# Learned estimates of DFT results for real and hypothetical materials

crystal, space group, system, method, remark, result
Cu2MnI4, P6/mmm, -, ML-r2SCAN+rVV10, without LO-TO splitting, highest zone-center phonon frequency 192 cm-1
Mg2ZnCd2HgSe6(110) surface, I-42d, -, ML-DFT (r2SCAN), -, ionization energy 6.15 eV
Ga(010) on TiO2-ended BaTiO3(001) (cubic perovskite structure), -, -, ML-r2SCAN+rVV10 with HSE06 band edges, -, electron barrier -0.02 eV
"SiO2/HfO2 (amorphous, oxide dipole layer with Be/Ac = 75/25)", -, -, ML-DFT (r2SCAN), a learned potential made the glass; this method failed a lab check; the HfO2 is largely crystalline, threshold shift -0.164 V
GeSe monolayer in contact with PdTe2, -, -, ML-r2SCAN+rVV10 with HSE06 band edges, this method failed a lab check, electron barrier 1.30 eV
La4Zn3Sb8, I-42m, -, ML-r2SCAN+rVV10, -, bulk modulus 63 GPa
Rb3NbF8, C2/m, -, ML-DFT (r2SCAN), without LO-TO splitting, highest zone-center phonon frequency 634 cm-1
CaHAlBr6, P312, -, ML-DFT (r2SCAN), -, electronic permittivity 3.13
amorphous Si0.6B0.4O1.309N0.327, -, -, ML-r2SCAN+rVV10, a learned potential made the glass, density 2.18 g/cm³
BaMgTe2O7, Ama2, "N incorporated on the O sublattice (N_O), under the most favorable growth conditions for the defect", ML-r2SCAN with HSE06 band edges, further charges may be stable, formation energy with Fermi level in mid gap 3.93 eV
In0.375Ga0.625As0.4375Sb0.5625/In0.75Al0.25As0.875Sb0.125 heterojunction grown on InAs(001), -, -, ML-HSE06+SOC, this method failed a lab check, electron barrier from the first layer into the second -0.11 eV
K2MnPtO6, C2, -, ML-DFT (r2SCAN), -, predicted band gap 0.27 eV
Y2CuGa, P2_1/m, -, ML-DFT (r2SCAN), -, shear modulus 32.3 GPa
Cs2K4Na3Al2BP6, P2/m, -, ML-r2SCAN+rVV10, -, hole mass 2.09 m_e
In0.4375Al0.0625Ga0.5P/HgS0.9375Se0.0625 on Hg0.625Mg0.375Te(001), -, -, ML-HSE06+SOC, this method failed a lab check, hole barrier from the first layer into the second 0.24 eV
Sr7Hf(BO3)6, R-3, Si on Hf's site, ML-hybrid DFT (HSE06), further charges may be stable, transition level above valence band (0/-1) 4.79 eV
NpCr2Si2, I4/mmm, "neutral Si-site vacancy (V_Si), silicon-rich environment", ML-DFT (r2SCAN), -, formation energy 2.97 eV
LaAlxY1−xO3 (x = 0.5)/LaAlxSc1−xO3 (x = 0.25) heterojunction grown on KNbO3(001), -, -, an ML model of a dielectric-dependent hybrid+SOC, this method failed a lab check, electron barrier from the first layer into the second -0.40 eV
Cs3MgF5, I4/mcm, -, ML-r2SCAN+rVV10, -, predicted band gap 6.14 eV
InGa3N4, Pmn2_1, "neutral Ga-site vacancy (V_Ga), gallium-rich environment", ML-DFT (r2SCAN), -, formation energy 7.34 eV
SrNb2O6, Pnma, -, ML-DFT (r2SCAN), without LO-TO splitting, highest zone-center phonon frequency 897 cm-1
CaInFeAs2O5, C2, -, ML-DFT (r2SCAN), -, bulk modulus 74 GPa
NbV5Mn6, Cmmm, -, ML-DFT (r2SCAN), -, predicted band gap 0.00 eV
RbO, R3m, -, ML-DFT (r2SCAN), without LO-TO splitting, highest zone-center phonon frequency 793 cm-1